Calculated results with some random noise added

approximate HSE06 run on c-Si, Te_Si-O_i complex finished: binding energy (positive if they attract) (between neutral defects) = -0.31 eV
approximate HSE06 run on 4H-SiC (P63mc), Ga_Si substitutional defect with Be occupying one Si site as its nearest neighbour finished: complex binding energy, Be_Si(0) + Ga_Si(0) → Be_Si–Ga_Si(0) = 0.31 eV
approximate HSE06 run on α-quartz SiO2, C on Si's site next to Sn on Si's site finished: stabilization energy of the pair in C_Si(0) + Sn_Si(0) → C_Si–Sn_Si(0) = 0.77 eV
approximate HSE06 run on HfZrO4 (Pc), V_O vacancy beside an Y_Hf substitution, an ordered alloy finished: binding energy (positive if they attract) (between neutral defects) = 3.69 eV
approximate HSE06 run on alpha-BeO, F at an O site beside B substituting for Be (remark: B_Be–F_O can rearrange into a lower defect) finished: association energy for B_Be(-1) + F_O(0) → B_Be–F_O(-1) = 2.61 eV
approximate HSE06 run on α-Al2O3 (R-3c), complex of a gallium atom occupying an aluminum site and zinc on the aluminum site finished: reaction energy gain for Ga_Al(0) + Zn_Al(+1) → Ga_Al–Zn_Al(+1) = -0.14 eV
approximate HSE06 run on zinc-blende ZnS, interstitial H next to interstitial H finished: complex binding energy with E_F at the conduction band's bottom = 0.05 eV
approximate HSE06 run on zinc-blende GaP, empty Ga lattice site paired with the V_P defect at nearest-neighbour distance (remark: v_Ga can rearrange into a lower defect; v_P can rearrange into a lower defect) finished: pair binding energy at total charge -2 = 2.01 eV